Machine-learning estimates for materials that may not exist (not calculations).

When ML molybdenum ditelluride contacted by zinc(10-10) is calculated with ML-r2SCAN+rVV10, the ideal work of separation (unrelaxed) is 0.43 J/m².
We ran ML-r2SCAN+rVV10 on ML zirconium triselenide contacted by silver(111) and found that its ideal work of separation (unrelaxed) is 1.15 J/m².
We ran ML-r2SCAN+rVV10 on ML MoSi2N4 contacted by silver(111) and found that its ideal work of separation (unrelaxed) is 0.45 J/m².
We ran ML-r2SCAN+rVV10 on ML tin monosulfide contacted by chromium(110) and found that its ideal work of separation (unrelaxed) is 4.24 J/m².
When ML molybdenum disulfide contacted by PdBi2 is calculated with ML-r2SCAN+rVV10, the ideal work of separation (unrelaxed) is 0.37 J/m².
When ML α-In2Se3 (octahedral indium down) contacted by rhodium ditelluride is calculated with ML-r2SCAN+rVV10, the ideal work of separation (unrelaxed) is 0.33 J/m².
We ran ML-r2SCAN+rVV10 on ML tin monosulfide contacted by nickel ditelluride and found that its ideal work of separation (unrelaxed) is 0.40 J/m².
When ML phosphorene contacted by Td-WTe2 is calculated with ML-r2SCAN+rVV10, the ideal work of separation (unrelaxed) is 0.30 J/m².